Machine-learning estimates, not calculations

| crystal | symmetry | case | method | result |
|---|---|---|---|---|
| 4H-SiC | - | Al replacing a C atom next to an extra, interstitial O atom | ML-HSE06 | binding energy (positive if they attract) (Fermi level at the conduction band's bottom) -0.51 eV |
| alpha-quartz GeO2 | P3121 | Se_O-Ti_Ge pair | estimated HSE06 | charge-neutral pair binding energy -0.04 eV |
| beta-Ga2O3 | - | nearest-neighbor pair of a V_O vacancy and Na at a Ga site | ML-predicted HSE06 | binding energy (positive if they attract) (Na_Ga(-1) + v_O(+2) → Na_Ga–v_O(+1)) 1.87 eV |
| baddeleyite-type HfO2 | - | 1NN complex of the Ba_Hf substitutional defect with Li on the Hf sublattice | ML-HSE06 | stabilization energy of the pair in Ba_Hf(0) + Li_Hf(-1) → Ba_Hf–Li_Hf(-1) 2.44 eV |